Surrogate-model predictions

Crystal	Space group	System	Method	Remark	Result
monoclinic HfO2	P21/c	nearest-neighbour configuration of an extra Li atom between lattice sites and Br on the O sublattice	estimated HSE06	shallow levels aren't counted	location of ε(+4/+2) above the valence band edge 0.62 eV
wurtzite GaN	-	Cd_Ga-Mn_i pair	surrogate HSE06	shallow levels aren't counted	+2/+1 thermodynamic level (from VBM) 1.2 eV
rutile TiO2	-	Cr_i-Cr_i complex	surrogate HSE06	-	energy lowering upon pairing, Cr_i(+3) + Cr_i(+3) → Cr_i–Cr_i(+6) -0.24 eV
CaF2	Fm-3m	Cl_F-Na_Ca complex	estimated HSE06	-	energy lowering upon pairing, Cl_F(+1) + Na_Ca(-1) → Cl_F–Na_Ca(0) 1.16 eV
SnO	P4/nmm	titanium migration by the interstitial mechanism, tetragonal, charge +4	ML-estimated r2SCAN	-	kinetic barrier to long-range diffusion 1.15 eV
wurtzite AlN	P63mc	Ca_Al-P_N complex	surrogate HSE06	shallow levels aren't counted	thermodynamic +3/+2 level above the valence band 0.95 eV
monoclinic ZrO2	-	Sb_Zr substitution beside Cl substituting for O	ML-estimated HSE06	-	complex binding energy with E_F at the conduction band's bottom 0.62 eV
zinc-blende InP	-	Re on interstitial sites carrying total charge +2	ML-HSE06	-	migration barrier 1.39 eV
Hf0.5Zr0.5O2 in hafnia's polar orthorhombic form, with Hf and Zr in alternate (001) planes	-	Zn at a site normally held by Hf paired with interstitial N at nearest-neighbour distance	ML-HSE06	-	binding energy of the -3 complex -0.03 eV
α-Al2O3	-	Sn on the Al sublattice immediately neighbouring one Na atom in an interstitial position	surrogate HSE06	-	energy released by the reaction Sn_Al(-1) + Na_i(+1) → Sn_Al–Na_i(0) 0.85 eV
magnesium oxide	Fm-3m, no. 225	defect pair of C replacing Mg and vanadium in an interstitial position	estimated HSE	shallow levels aren't counted	ε(0/-) − Ev 4.87 eV
4H-SiC	-	Cl_i-H_i complex	ML-estimated HSE06	-	binding energy (positive if they attract) (Cl_i(-1) + H_i(-1) → Cl_i–H_i(-2)) 0.09 eV
ZrSiO4	I41/amd	Mn on Zr's site next to Zn on Si's site	ML-predicted HSE06	shallow levels aren't counted	-3/-4 level, VBM-referenced 4.58 eV
bixbyite Y2O3	-	calcium atom occupying an yttrium site next to interstitial chlorine	ML-HSE06	-	energy lowering upon pairing, Ca_Y(-1) + Cl_i(+1) → Ca_Y–Cl_i(0) 0.7 eV
beta-Ga2O3	C2/m	nearest-neighbor pair of Y in place of one Ga atom and substitutional F on the O sublattice	ML-HSE06	-	complex binding energy with E_F at the host's own trapped hole's level 0.16 eV
zinc-blende ZnS	-	substitutional Mn on the Zn sublattice next to a Ni_i interstitial	ML-predicted HSE06	-	binding energy of the +2 complex 0.27 eV